Surrogate-model predictions

At the ML-r2SCAN+rVV10 level, LaNi₂(100)/K(100) shows a W_sep of 0.75 J m⁻².

According to ML-r2SCAN+rVV10, CsBr(110)/Ge₄As₂Te₇(0001) has a W_sep of 0.24 J m⁻².

According to ML-r2SCAN+rVV10, MoSi₂(001)/Ti₅Si₄(001) has a W_sep of 3.57 J m⁻².

According to ML-r2SCAN+rVV10, PrCd(110)/Fe₃Al₂Si₄(021) has a W_sep of 2.63 J m⁻².

At the ML-r2SCAN+rVV10 level, MnTe(101̄0)/SrSe(100) shows a W_sep of 0.28 J m⁻².

According to ML-r2SCAN+rVV10, NiAl(110)/ZrIr₃(111) has a W_sep of 4.09 J m⁻².

At the ML-r2SCAN+rVV10 level, Pm-3m TiRe(100) on Pm-3m PrMg(100) shows a W_sep of 3.5 J m⁻².

According to ML-r2SCAN+rVV10, C2/m Pt3Si(10-1) on Fm-3m K2Te(110) (remark: this method failed a lab check: work of separation) has a W_sep of 1.03 J m⁻².